These calculated values have been blurred a little, so none is exact

| formula | space group | case | theory | remark | E_bind for (Al_Hf–Si_Hf)^{+2} formed from Al_Hf^{+1} + Si_Hf^{+1} (isolated defects minus complex) [eV] |
|---|---|---|---|---|---|
| HfO2 | Pca21 | Al on Hf's site next to Si on Hf's site | approximate HSE06 | the host may rearrange around Al_Hf–Si_Hf(+2); the host may rearrange around Al_Hf(+1) | 0.65 |